A machine-learned model estimated all of the following values to approximate the stated functional; they are not calculations or measurements. Some random noise has been added.

For a pair of adjacent defects in α-Al2O3 comprising an extra vanadium atom between lattice sites and Pd occupying one Al site, the ML-HSE06 neutral binding energy (referenced to the two isolated neutral defects, positive if pairing is favoured) is 3.2 eV.
Next is the N_i defect at an interface site in the YGe/Si(001) stack (remark: an idealized interface), where ML-r2SCAN puts the bulk-to-interface transfer energy (dopant energy at the best interface site minus that in the semiconductor) at -2.8 eV.
For the relaxed work of separation (cost per unit area of detaching the film, with the impurity on the more favourable face) of Ta(110) on ZrO2(101) (tetragonal zirconia structure) with an amount of C equivalent to 1.00 ML where the two meet (remark: not checked against measurements), ML-r2SCAN yields about 0.33 J/m².
Checked the ML-r2SCAN+rVV10 interfacial work of separation for Ni(001) deposited over a sheet density of 7.6e14 F atoms per cm² on rock salt-type SrO(001) (remark: this method failed a lab check: a work of adhesion's change between two substrates) and got about 1.25 J/m2.
The ML-HSE06 functional places the pair stabilization energy (energy saved by combining two neutral defects into a neutral complex) for the Na_i defect immediately neighbouring the Mg_Si substitutional defect in silicon at about 1.7 eV.
Using ML-r2SCAN, we find that the segregation energy (final minus initial energy as the dopant leaves the semiconductor interior for the best interface site) for the AuCu/Si(001) interface with the Nb_i defect (remark: an idealized interface) is about -1.5 eV.
The relaxed work of separation (cost per unit area of detaching the film, with the impurity on the more favourable face) for Rh(001)/tetragonal zirconia-type HfO2(001) with Mg at a coverage of 0.56 ML between film and substrate (remark: this method failed a lab check: a work of adhesion's change between two substrates), according to ML-r2SCAN+rVV10, is 1.85 J/m2.
Based on ML-r2SCAN, the separation energy per unit area (after relaxation, impurity kept on the side that minimizes the energy) for a layer of CuAu(101) on a substrate of SiC(10-10) (4H structure) with 11.3 S atoms per square nanometre sandwiched between them (remark: not checked against measurements) is estimated at 0.22 J/m².
